Values estimated by a neural network for real and hypothetical materials (not first-principles results).

At the ML-DFT-r2SCAN level, the (100) surface plane of LaSc₂Au₃O₉ (lanthanum scandium gold oxide) [Pnma, #62] shows a VBM depth below vacuum of 5.7 eV.

At the ML-r2SCAN+rVV10 with HSE06 band edges level, ZnO(101̄0) covered by PbF₂(111) shows a valence band discontinuity ΔEv (positive if higher in PbF₂) of -0.8 eV.

At the ML-r2SCAN+rVV10 with HSE06 band edges level, the ZrTe₂/Bi₂Te₃ monolayer junction (remark: this method failed a lab check) shows an electron injection barrier of -0.1 eV.

At the ML-r2SCAN+rVV10 level, the (201̄) HfO₈P₂Sr surface [C2/m, #12] shows a VBM depth below vacuum of 7.5 eV.

At the ML-DFT-r2SCAN level, the TaCo–a-ZrO₂ interface (remark: a learned potential made the glass; this method failed a lab check) shows a metal gate effective work function of 4.0 eV.

According to ML-r2SCAN+rVV10, amorphous B47Zn38Ni15 oxide (remark: a learned potential made the glass) has an energy of formation from the elements of -2.1 eV atom⁻¹.

At the ML-HSE06 + spin-orbit coupling level, the junction between Ga₀.₈₇₅Al₀.₁₂₅As and AlSb₀.₁₂₅As₀.₈₇₅, pseudomorphic on InAs(110) (remark: this method failed a lab check) shows a valence band discontinuity ΔEv (positive if higher in Al₀.₁₂₅Ga₀.₈₇₅As) of 0.3 eV.

According to ML-r2SCAN+rVV10 with HSE06 band edges, a film of CrO₂(100) on BiSe₂(100) (remark: this method failed a lab check) has an electron injection barrier of 0.9 eV.

According to ML-DFT-r2SCAN, CaIn₃O₂₃P₇ [P1̄, #2] has a conduction-band effective mass of 0.6 m_0.

According to ML-r2SCAN+rVV10 with HSE06 band edges, a film of Hf(101̄1) on PbI₂(0001) [4H polytype] (remark: this method failed a lab check) has an electron injection barrier of 0.5 eV.

According to ML-HSE06 + spin-orbit coupling, the junction between Al₀.₆₈₇₅Ga₀.₃₁₂₅P₀.₆₂₅Sb₀.₃₇₅ and Ga₀.₈₁₂₅In₀.₁₈₇₅As, pseudomorphic on GaAs₀.₁₈₇₅P₀.₈₁₂₅(001) (remark: this method failed a lab check) has a valence band discontinuity ΔEv (positive if higher in Al₀.₆₈₇₅Ga₀.₃₁₂₅P₀.₆₂₅Sb₀.₃₇₅) of 0.0 eV.

At the ML model of a learned potential level, amorphous Si57Y30Sc13 oxynitride with 37% N shows a mass per unit volume of 3.7 g cm⁻³.

According to ML-DFT-r2SCAN, Cd₃STe₂ [Imm2, #44] has an effective mass of holes of 0.5 m_0.

According to ML-r2SCAN+rVV10 with HSE06 band edges, Ir(001) in contact with lithiophosphate-type Li₃PO₄(010) has an electron injection barrier of 4.6 eV.

At the ML-DFT-HSE06 level, Cl₂O₈Ra [Fddd, #70] shows an electronic contribution to the dielectric constant of 2.4.

At the ML-r2SCAN+rVV10 level, the (101̄2) surface plane of V₅As₃ (vanadium arsenide) [P6₃/mcm, #193] shows a surface energy σ of 1.4 J/m^2.